These calculated values have been blurred a little, so none is exact.

Result for H migration by the interstitial mechanism in ZnTe (F-43m, zinc-blende, charge +1), approximate r2SCAN level, 3D migration barrier: 0.3 eV.
Note on 1L-PdSe2 supported on TaC(100) (remark: the sheet didn't stay whole): work per unit area to rigidly separate the interface with approximate r2SCAN+rVV10 is 1.41 J m-2.
What does approximate r2SCAN with HSE06 band edges give for the E_F − E_v at the interface of a film of TaMoN on InAlP2(001) (remark: this method failed its lab check)? 1.48 eV.
According to approximate r2SCAN, the E_m (3D, upper bound) for platinum diffusing interstitially in orthorhombic yttrium fluoride (charge state +2) equals about 2.1 eV.
If approximate r2SCAN (VASP, relaxed, cutoff ev: 420, force limit: 0.015, spin orbit: False) is used for the Sb_Si defect coordinated to 3 Ti and 3 Si at site 4 in plane 2 of Si/a-Ti0.50Si0.50 junction sample 14, the resulting change in electron barrier height (ΔΦ_B,n) is about -0.06 eV.
The value we adopt for the approximate r2SCAN with HSE06 band edges E_F − E_v at the interface of a film of Hf2Pd on InAlAs2(001) (remark: this method failed its lab check) is about 1.19 eV.
